None of the values below was calculated or measured; each is a machine-learned estimate of what the named method would yield. Some random noise has been added.

ML-estimated HSE06 predicts the defect-pair binding energy (all species neutral, positive for attraction) for the 1NN complex of a single Mn interstitial with a single Ga atom replacing Si in SiGe, ordered as zinc blende (the real alloy is random) to be 1.3 eV.
The predicted incremental interstitial binding energy for germanium containing a single Li interstitial attached to a monovacancy with three Mg substituted in its first shell (remark: all defects neutral), using ML-estimated HSE06, is about 1.26 eV.
The neutral-pair binding energy for the Sr_Ge substitutional defect and vanadium on the Si sublattice side by side in SiGe, ordered as zinc blende (the real alloy is random), according to ML-estimated HSE06, is 2.7 eV.
With the ML-estimated r2SCAN functional, the relaxed interfacial work of separation for N-ended ε-Fe2N-type Ta2N(-12-11) coated with Ta(110), with H at a dose of 1.1e15 cm^-2 at the boundary (remark: not checked against measurements) works out to 2.8 J/m2.
In this work, the pair dissociation energy (energy needed to split the neutral pair into isolated neutral defects) for a single P atom replacing In as a nearest neighbour of the O monovacancy in In2O3 (Ia-3) at the ML-estimated HSE06 level is 0.0 eV.
In this work, the binding energy for Si (Fd-3m) with one Re atom in place of a host Si atom sitting right next to one Ru atom in place of a host Si atom (remark: all defects neutral) at the ML-estimated HSE06 level is about 1.0 eV.
Density functional theory with ML-estimated r2SCAN puts the relaxed work of adhesion for Cu(111) deposited over B impurities at 2.4e14 cm⁻² on MoO2(100) (tugarinovite structure) (remark: not checked against measurements) at 0.90 J/m2.
Based on ML-estimated HSE06, the pair binding strength (energy by which the neutral pair lies below its separate neutral constituents) for the Zr_i defect and Bi substituting for Si side by side in SiO2 (P3221) is estimated at 4.9 eV.
In ML-estimated HSE06, the pair binding energy associated with a defect pair in monolayer WS2 with Se on the S sublattice next to substitutional Ag on the W site (remark: all defects neutral) is about 0.7 eV.
Property: neutral-pair binding energy (positive when the pair is more stable than its separate neutral parts); system: the nearest-neighbour configuration of an adsorbed vanadium atom and the Cl-on-Se substitution in monolayer WSe2; ML-estimated HSE06 value: 2.4 eV.
What does ML-estimated r2SCAN+rVV10 give for the relaxed adhesion energy (work per area to split the interface, minimized over which surface keeps the impurity) of the Al3Sc(111)/C40-type TaSi2(0001) boundary decorated with a sheet density of 5.1e14 F atoms per cm² (remark: this method has passed no lab check, and failed one on pairs that react)? 1.2 J/m2.
What does ML-estimated HSE06 give for the defect-defect binding energy of substitutional H on the S site next to a single Mn atom replacing Zn in zinc-blende ZnS (remark: all defects neutral)? 2.5 eV.
Property: best-site segregation energy; system: the Sb_Ge substitutional defect in the interfacial region of MoSi2/Ge(111) (remark: an idealized interface); ML-estimated r2SCAN value: about -1.20 eV.
The ML-estimated r2SCAN data give the interfacial dopant segregation energy for the Cu interstitial located at the Si(001)/amorphous SiO1.22N0.52 boundary (remark: an idealized interface; a learned potential made the glass) as -1.11 eV.
In the case of one O atom in an interstitial position in the interfacial region of PdSi/Si(110) (remark: an idealized interface), the dopant segregation energy (positive if the dopant prefers the semiconductor interior to every interface site) from ML-estimated r2SCAN is -0.2 eV.
Result for a complex of interstitial Sc and substitutional Se on the Si site at nearest-neighbour separation in Si (Fd-3m), ML-estimated HSE06 level, complex binding energy (sum of the two neutral formation energies minus that of the neutral pair): about 1.0 eV.
With exchange and correlation described by ML-estimated HSE06, the pair dissociation energy (energy needed to split the neutral pair into isolated neutral defects) for Al at an interstitial site next to Co substituting for Ga in zinc-blende GaAs is 2.1 eV.
